- Mg3Nb6O11(01-12) [P-3m1] grown on ZrSiO4(100) [I41/amd]: ML-r2SCAN+rVV10 with HSE06 band edges E_v(Mg3Nb6O11) - E_v(ZrSiO4) 4.44 eV
- Ca(111)–LaOCl(001) interface: ML-r2SCAN+rVV10 (remark: this method failed a lab check) work of separation W_sep 0.41 J/m²
- amorphous SiO2/HfO2 with an oxide layer of 75% Nd and 25% B: ML-DFT-r2SCAN (remark: a learned potential made the glass; this method failed a lab check; the HfO2 is largely crystalline) Vth change -0.478 V
- PbS(100) [Fm-3m] grown on TmNiSb(100) [F-43m]: ML-r2SCAN+rVV10 with HSE06 band edges (remark: 4f levels left out) E_v(PbS) - E_v(TmNiSb) -0.77 eV
- interface of GaAsP (P fraction 0.125) with ZnSe, pseudomorphic on GaAs(001): ML-HSE06 + SOC (remark: this method failed a lab check) E_c(ZnSe) - E_c(GaAs0.875P0.125) 0.04 eV
- a-Zr–Al–La–Hf–O (11.7 at.% Zr, 10.9 at.% Al, 7.7 at.% La, 6.2 at.% Hf and 63.6 at.% O): ML-r2SCAN with HSE06's shift (remark: a learned potential made the glass; this method failed a lab check) predicted band gap energy by the Tauc method 5.44 eV
- Ba2Pd4AlBi3 [P-4m2]: ML-r2SCAN+rVV10 ω_p 3.92 eV
- amorphous In57B37Sc6 oxide: ML-r2SCAN+rVV10 (remark: a learned potential made the glass) tensile modulus 93 GPa
- MnSbAt2 [No. 122]: ML-r2SCAN+rVV10 predicted band gap 0.99 eV
- Pr3Pd4C4 [Immm], (121) surface: ML-DFT-r2SCAN surface energy γ 1.03 J/m²
- BaMg2Sb2(10-11) [P-3m1]/Zr5Ge3(10-10) [P63/mcm] interface: ML-r2SCAN+rVV10 (remark: this method failed a lab check) work of separation W_sep 1.72 J/m²
- a-SnCH (atomic ratio Sn:C:H = 23:35:42, density 2.034 g/cm³): ML-r2SCAN+rVV10 (remark: a learned potential made the glass) formation energy 0.14 eV per atom